# ML estimates for real and hypothetical materials

Calculations on SrNb(BO<sub>3</sub>)<sub>2</sub> in P-1, #2 with ML-HSE06 yield a predicted E<sub>g</sub> of 1.92 eV.
With ML-r²SCAN+rVV10, we obtain for the (103) surface plane of Na<sub>2</sub>SrV<sub>2</sub>Se<sub>3</sub>O<sub>13</sub> in I4/mmm, #139 an E<sub>vac</sub> − E<sub>VBM</sub> of 6.41 eV.
Calculations on PdSeO<sub>3</sub> in C2/m, #12 with ML-HSE06 yield a predicted E<sub>g</sub> of 2.19 eV.
Calculations on the Y(0001)/MoSSe monolayer (Se side down) contact with ML-r²SCAN+rVV10 with HSE06 band edges (remark: this method failed a lab check) yield a φ<sub>Bn</sub> of 0.63 eV.
Calculations on Ni6Pt5Cu in Immm with ML-r2SCAN yield a G-modulus of 89 GPa.
Calculations on Mn<sub>5</sub>Sb<sub>4</sub> in P4/nmm, #129 with ML-r2SCAN yield a plasma frequency ω<sub>p</sub> of 3.10 eV.
Calculations on amorphous Ge48Sb28S24 with ML-r²SCAN with HSE06's shift (remark: a learned potential made the glass; this method failed a lab check) yield a predicted Tauc band gap of 0.32 eV.
Calculations on the Au(110)/SnS<sub>2</sub> monolayer contact with ML-r²SCAN+rVV10 yield an unrelaxed W<sub>sep</sub> of 0.82 J m⁻².